Estimates from a network trained on simulations for materials that may not exist (not calculations):

- Zn3Rh2TiO8 in C2/m: ML-DFT (r2SCAN) total (electronic + ionic) dielectric constant 17.6
- triclinic Ta2CO7 in P-1: ML-DFT (r2SCAN) total (electronic + ionic) dielectric constant 23.0
- trigonal Mo7O18(PO4)2 in P321: ML-r²SCAN+U total (electronic + ionic) dielectric constant 14.3
- monoclinic CoZnO2 in P21: ML-r²SCAN+U, with PBEsol+U's ε∞ total (electronic + ionic) dielectric constant 10.8